Machine-learning estimates, not calculations

Pt3Sn(111) on ZrO2(001) (tetragonal zirconia structure)
functional: estimated r2SCAN+rVV10
remark: this method failed a lab check: a work of adhesion's change between two substrates
work of separation: 0.9 J/m²